None of the values below was calculated or measured; each is a machine-learned estimate of what the named method would yield. Some random noise has been added.

The estimated HSE06 data give the neutral-pair binding energy for a pair of adjacent defects in polar orthorhombic HfO2 comprising the Be-on-Hf substitution and a single Hf vacancy as 0.0 eV.
The entry for the 1NN complex of Ti on the B sublattice with a vacant B site in zinc-blende BAs records the estimated HSE06 neutral binding energy (referenced to the two isolated neutral defects, positive if pairing is favoured) as 2.68 eV.
For the binding energy (separated minus paired, all defects neutral) of the first-neighbour pair formed by the Ta interstitial and P substituting for O in Si2N2O, estimated HSE06 yields 5.2 eV.
For the pair binding energy (neutral charge states, negative if unbound) of one Zr atom in an interstitial position as a nearest neighbour of interstitial O in HfO2 (Pca21), estimated HSE06 yields 5.3 eV.
The value we adopt for the estimated HSE06 pair stabilization energy (energy saved by combining two neutral defects into a neutral complex) of substitutional Ba on the Zr site paired with one Sb atom in place of a host O atom at nearest-neighbour distance in HfZrO4 is 3.1 eV.
With exchange and correlation described by estimated HSE06, the binding energy (cost of moving the two defects far apart, all species neutral) for the Li_i defect as a nearest neighbour of an extra S atom between lattice sites in polar orthorhombic HfO2 is about 3.7 eV.
Turning to one Sc atom in place of a host W atom and Bi on the W sublattice side by side in monolayer WS2, the estimated HSE06 binding energy (cost of moving the two defects far apart, all species neutral) amounts to 0.85 eV.
According to estimated HSE06, the binding energy (neutral pair relative to its separate neutral parts, positive if bound) for one In atom in place of a host B atom with interstitial Zn as its nearest neighbour in BAs equals 0.66 eV.
Property: binding energy (separated minus paired, all defects neutral); system: one Pd atom in an interstitial position immediately neighbouring the B interstitial in polar orthorhombic HfO2; estimated HSE06 value: 1.43 eV.
The pair binding energy for a defect pair in θ-Al2O3 with a single Mo atom replacing Al next to an extra Au atom between lattice sites (remark: all defects neutral), according to estimated HSE06, is 0.55 eV.
Turning to the N_i defect as a nearest neighbour of one Sb atom in place of a host O atom in rock-salt MgO, the estimated HSE06 binding energy (separated minus paired, all defects neutral) amounts to 1.18 eV.
If you need the defect-defect binding energy for the 1NN complex of substitutional As on the O site with the Ta interstitial in fluorite CeO2 (remark: all defects neutral), estimated HSE06 gives 1.4 eV.
